| compound | functional | remark | conduction band lineup (second layer measured from the first layer) [eV] |
|---|---|---|---|
| In0.0625Al0.1875Ga0.75As/Al0.625Ga0.375As0.5625Sb0.4375 on InAs0.5625Sb0.4375(110) | ML-HSE06 + SOC | this method failed a lab check | 0.78 |
| interface of In0.25Al0.75As0.3125P0.6875 with InxGa1−xP (x = 0.75), (110) orientation, at the in-plane lattice constant of InP | ML-HSE06 + SOC | this method failed a lab check | -0.32 |